Every entry in this file is a machine-learned estimate of what the listed functional would return, not a calculated or measured result. Some random noise has been added.

Density functional theory with estimated HSE06 puts the pair binding energy for the nearest-neighbour pair of a vacancy on the Si sublattice and Cr occupying one Ge site in SiGe, ordered as zinc blende (the real alloy is random) (remark: all defects neutral) at about 1.40 eV.
The value we adopt for the estimated HSE06 pairwise binding energy of a pair of adjacent defects in SiGe, ordered as zinc blende (the real alloy is random) comprising a single Sb atom replacing Si and one Sr atom in place of a host Ge atom (remark: all defects neutral) is 2.01 eV.
Here the interstitial binding energy (relative to the existing neutral cluster and a distant neutral interstitial, positive if bound) for one Mn atom in an interstitial position trapped by the vacancy-dopant cluster In3V in germanium is given by estimated HSE06 as 2.2 eV.
The estimated HSE06 functional places the neutral-pair binding energy (positive when the pair is more stable than its separate neutral parts) for the nearest-neighbour configuration of Br on a host lattice site and the N_Si substitutional defect in silicon at about 3.2 eV.
We report the estimated HSE06 capture energy (drop in energy on adding one neutral interstitial to the neutral cluster) for the defect in germanium made by adding Mo at an interstitial site to a dopant-vacancy complex of composition CV as about 4.6 eV.
For a complex of the Zr interstitial and a single Cu interstitial at nearest-neighbour separation in Si (Fd-3m), the complex binding energy (sum of the two neutral formation energies minus that of the neutral pair) expected from estimated HSE06 is about 0.9 eV.
Estimated HSE06 binding energy (cost of moving the two defects far apart, all species neutral) for a pair of adjacent defects in SiGe (F-43m) comprising Sb substituting for Si and one Mn atom in place of a host Si atom: 1.4 eV.
Based on estimated HSE06, the defect-defect binding energy for a complex of the Co-on-Si substitution and one Pt atom in an interstitial position at nearest-neighbour separation in silicon (remark: all defects neutral) is estimated at 2.2 eV.
Within estimated HSE06, the defect-defect binding energy for the Sc-on-Si substitution directly beside the Sc_i defect in Si (Fd-3m) (remark: all defects neutral) comes to 2.7 eV.
Method: estimated HSE06; property: defect-defect binding energy; structure: a complex of a single Sr atom replacing Si and Y at a site normally held by Si at nearest-neighbour separation in Si (remark: all defects neutral); value: 2.5 eV.
The estimated HSE06 data give the binding energy (drop in energy from two distant neutral defects to one neutral pair) for the nearest-neighbour pair of Zn at an interstitial site and the Cl_i defect in Ge as 0.59 eV.
Applied to the first-neighbour pair formed by a single Ni atom replacing Si and substitutional Cl in Si, estimated HSE06 gives the pair dissociation energy (energy needed to split the neutral pair into isolated neutral defects) as about 2.2 eV.
As for a single vanadium atom replacing Si and Fe on the Ge sublattice side by side in SiGe, the defect-pair binding energy (all species neutral, positive for attraction) with estimated HSE06 comes out at 2.80 eV.
For reference, the estimated HSE06 neutral-pair binding energy (positive when the pair is more stable than its separate neutral parts) for interstitial Fe adjacent to an interstitial F atom in silicon is 0.5 eV.
In the estimated HSE06 description of an extra C atom between lattice sites added to a complex of one vacancy and two B on adjoining lattice sites in germanium, the interstitial trapping energy (energy before capture minus energy after, neutral charge states throughout) is about 4.2 eV.
